Machine-learning estimates, not calculations

MAX-phase Ti2GaN(0001)/rhombohedral NaRhO2(0001) junction / estimated r²SCAN+rVV10 (remark: this method failed a lab check: work of separation) / work of separation per unit area: 1 J m⁻²
MAX-phase V2GaC(0001)/cubic Ni3Ge(110) junction / estimated r²SCAN+rVV10 / work of separation per unit area: 5.2 J m⁻²